Neural-network predictions for real and hypothetical materials.

We ran ML-r2SCAN with HSE06's shift on La₀.₇₈Ta₀.₁₃Zr₀.₀₇Ti₀.₀₂OxNy glass (N/(N+O) = 0.43) (remark: a learned potential made the glass; this method failed a lab check) and found that its refractive index at 633 nm is 2.392. We ran ML-r2SCAN shifted to the HSE06 gap on K₃AlO₃ [C2/m] and found that its onset of direct absorption at 10 per μm is 6.06 eV. When a Cl_Se center in gallium monoselenide (GaSe) [P6₃/mmc] is calculated with ML-DD-RSH-CAM (remark: further charges may be stable), the transition level below conduction band (0/-1) is 0.70 eV. When RbTmGeO4 [Pm] is calculated with ML-hybrid DFT (HSE06), the birefringence is 0.043. When TaCo₃ [P6₃/mmc] is calculated with ML-DFT (r2SCAN), the vibrational free energy (1000 K) is -348 meV/atom. We ran ML-DFT (r2SCAN) on Sr₂Al₃Ni₃Ag₂Pd [Imm2] and found that its permittivity at 633 nm (ε1) is -8.0. We ran ML-DFT (r2SCAN) on Ca₃S₂P₄ [P2₁/c] and found that its strongest infrared line is 348 cm-1. When Mg₂CoWN₄ [P2₁/m] is calculated with ML-DFT (r2SCAN), the size of the spin polarisation at Fermi level is 0.2 %.